Learned estimates of DFT results:

[ML-r2SCAN+rVV10 shifted to the HSE06 gap] C26H31WO3 (P1): direct optical absorption onset E_onset at 10 μm⁻¹ = 3.06 eV
[ML-r2SCAN] Y3Sn9As7Rh8 (I4/mmm): stiffness coefficient c11 = 188 GPa
[ML-r2SCAN] Y2Mn2Al3Co5As4 (P-3m1): interband ε2 at 5 eV = 9.9
[ML-r2SCAN] Ca2LaRuO6 (P21/c), 300 K: volumetric heat capacity at constant volume = 2.48 MJ/(m³ K)
[ML-r2SCAN+U shifted to the HSE06 gap] VPO4·2H2O (P21/c): predicted absorption onset energy minus bandgap = 0.145 eV
[ML-r2SCAN] CrFe4Si5Rh2 (Fm-3m): stiffness coefficient c12 = 138 GPa
[ML-r2SCAN] Ti8Zn3Sn3Mo2 (P4/mmm): stiffness coefficient c44 = 69.8 GPa
[ML-r2SCAN] AuSb(SiO4)2 (C2/m): electron effective mass for density of states calculations = 6.0 mₑ